Compound	Space group	Theory	Young modulus [GPa]
SrCoGe	P-62m	ML-r²SCAN	71